Compound, Space group, Method, Remark, Predicted band gap [eV]
cubic Mn₇ZnGe₈Ru₁₆, Fm3̄m, ML-r2SCAN+rVV10, -, 0.0
monoclinic dysprosium antimonide Dy₂Sb₅, P2₁/m, ML-r2SCAN+rVV10, 4f levels left out, 0.0
monoclinic zirconium titanium gallium germanide Zr₆Ti₄Ga₃Ge₂, Cm, ML-DFT-r2SCAN, -, 0.0
Rb2K12Se7, P-6, ML-DFT-r2SCAN, -, 2.3
Ba4Sb2SiS11, Cmc21, ML-r2SCAN+rVV10, -, 1.8
tetragonal CuCd₂BS₄, I4̄, ML-rev-vdW-DF2, -, 1.0
triclinic C₁₃H₁₀Cl₂O₂CuS, P1̄, ML-r2SCAN+rVV10, -, 1.4
hexagonal Cu₂Ni₉Bi₆Mo₃Se₈, P6̄m2, ML-DFT-r2SCAN, -, 0.0
triclinic Li₃Sc₉Al₈Mo₃Pd₇, P1, ML-DFT-r2SCAN, -, 0.0
tetragonal lithium cadmium titanium selenide Li₂CdTiSe₄, I4̄2m, ML-r2SCAN+rVV10, -, 1.8
orthorhombic Cs₃NaCrNiF₉, Pmn2₁, ML-r2SCAN+U, -, 3.8
monoclinic K₂Sc(CO₃)(PO₄), P2₁/m, ML-DFT-r2SCAN, -, 5.1
trigonal intermetallic CaGaSn, P3m1, ML-DFT-r2SCAN, -, 0.0
rhombohedral yttrium molybdenum sulfide YMo₆S₈, R3̄, ML-DFT-r2SCAN, -, 0.0
hexagonal hafnium gallium boride Hf₆Ga₂B, P6̄2m, ML-DFT-r2SCAN, -, 0.0
In6Sn5, C2/m, ML-DFT-r2SCAN, -, 0.0
Cr2AlB6, P6/mmm, ML-DFT-r2SCAN, -, 0.0
cubic intermetallic La₆Sr₂Pt, Fm3̄m, ML-DFT-r2SCAN, -, 0.0
orthorhombic ZnV₂O(PO₄)₂, Pnma, ML-r2SCAN+U, -, 1.0
Ce2NiF10·8H2O, P21/c, ML-r2SCAN+U, -, 1.3
rhombohedral Pd₂Ta₂C₃O, R3̄m, ML-DFT-r2SCAN, -, 0.0
monoclinic Ti₃Al₃Zn₂Ga₃Sn₃Pd₂, P2/m, ML-DFT-r2SCAN, -, 0.0
monoclinic K₄SiS₄, Cm, ML-r2SCAN+rVV10, -, 3.4
monoclinic Ca₄Gd₂ZrMo₂O₁₄, P2₁/c, ML-r2SCAN+U, -, 1.2
hexagonal hafnium aluminum carbide Hf₁₀Al₉C₁₆, P6₃/mmc, ML-DFT-PBEsol, -, 0.0
tetragonal intermetallic Ga₁₂Fe₂CoIr₉, I4/mmm, ML-DFT-r2SCAN, -, 0.0
triclinic C₇H₅RhO₇Se, P1̄, ML-r2SCAN+rVV10, -, 2.0
monoclinic calcium lutetium molybdenum sulfide Ca₃Lu₄Mo₃S₁₈, C2/m, ML-DFT-r2SCAN, -, 1.4
trigonal Sc₇TaSi₂B₃, P3̄m1, ML-DFT-r2SCAN, -, 0.0
hexagonal CaMnCu₂PtRh₂, P6/mmm, ML-DFT-PBEsol, -, 0.0
monoclinic intermetallic Y₈Zn₇CrPt₂, C2/m, ML-DFT-r2SCAN, -, 0.0
ThNp3Te16, C2221, ML-r2SCAN+rVV10, -, 0.0